Machine-learned estimates follow: all values approximate what the named method would give, and none is a calculation or measurement. Some random noise has been added.

The short answer is that the estimated HSE06 binding energy (neutral pair from neutral constituents, positive if bound) for a complex of Nb substituting for Al and Bi substituting for Al in alpha-Al₂O₃ (R3̄c) is 1.7 eV.
For a pair made of gallium replacing silicon and a vacancy on the oxygen sublattice (GaSi–VO) in HfSiO4 (No. 141), the complex binding energy (energy cost of separating the pair) for neutral pair from neutral constituents expected from estimated HSE06 is about 4.3 eV.
Property: pair binding energy (energy of the isolated neutral defects minus that of the neutral pair); system: single-layer WS₂ containing one Ti atom adsorbed on the sheet and the P-on-W substitution as nearest neighbours; estimated HSE06 value: about 4.9 eV.
With exchange and correlation described by estimated HSE06, the binding energy E_b (neutral pair from neutral constituents, > 0 is attractive) for O_N–Sb_N in β-silicon nitride is about -0.26 eV.
As for a vacancy–W defect pair (V$_{O}$–W$_{Al}$) in rhombohedral perovskite LaAlO$_{3}$, the binding energy (positive if they attract) (between neutral defects) with estimated HSE06 comes out at 0.3 eV.
Note on a nearest-neighbor Vac<sub>Al</sub>–Cl<sub>i</sub> pair in rhombohedral AlLaO<sub>3</sub> (R-3c): binding energy (positive if they attract) (between neutral defects) with estimated HSE06 is 4.05 eV.
For interstitial H next to interstitial Pd in tetragonal SrTiO3 (I4/mcm), estimated HSE06 gives the binding energy (positive if they attract) (between neutral defects) as 0.8 eV.
Modelling N on O's site next to Sc on Si's site in α-quartz SiO2 (P3221) with estimated HSE06, one finds that the E_b for neutral defects (positive means attraction) is 0.51 eV.
Question: For the Cl(i)-Cl(i) complex in alpha-GaN, what is the Eb (energy cost of separating the pair) for neutral defects in estimated HSE06? Answer: about 1.3 eV.
For the complex formed by interstitial gold and interstitial carbon in CuAu-I ordered InGaAs2 (P-4m2, No. 115, an ordered alloy), the E_b for neutral defects (> 0 is attractive) expected from estimated HSE06 is 1.06 eV.
Entry for interstitial B next to interstitial Pt in 2H-WSe2 (P63/mmc): estimated HSE06 binding energy of the complex (positive means attraction) for neutral pair from neutral constituents = about 0.91 eV.
For Ti in an interstitial position complexed with a substitutional La impurity at the Ca site in calcium fluoride (CaF2) (Fm-3m), we find the estimated HSE06 pairing energy (> 0 is attractive) for neutral pair from neutral constituents to be -0.3 eV.
In the estimated HSE06 description of the Al interstitial neighboring the N interstitial in tetragonal hafnium silicate (HfSiO4) (#141), the binding energy E_b for neutral pair from neutral constituents (positive means attraction) is 5.7 eV.
Within the estimated HSE06 approximation, the pair binding energy (positive = bound) for neutral pair from neutral constituents for a pair made of an interstitial Cu atom and S substituting for As in zinc-blende AlAs (F-43m, cubic) takes the value 0.1 eV.
With estimated HSE06, the pairing energy (neutral defects, positive = bound) for Na_Zr-Cr_Zr in baddeleyite (O2Zr) is 2.4 eV.
Note on Sb on O's site next to interstitial S in α-Al2O3 (R-3c): binding energy of the complex for neutral pair from neutral constituents (isolated defects minus complex) with estimated HSE06 is about 1.8 eV.
Evaluating the pair binding energy (neutral pair from neutral constituents, positive if bound) for the S–Cl complex (S_i–Cl_P) in zinc-blende indium phosphide with estimated HSE06 gives 2.0 eV.
Estimated HSE06 puts the binding energy (positive if they attract) (between neutral defects) for a pair made of interstitial Ag and interstitial Ta in 4H-silicon carbide at 2.20 eV.
